ML estimates (not calculations).

When AlO4Ru (Pc) is calculated with ML-r²SCAN+U, the lateral contraction ratio ν is 0.27.
When Ba2Mg3PtSn2 (R-3) is calculated with ML-r²SCAN, the lateral contraction ratio ν is 0.26.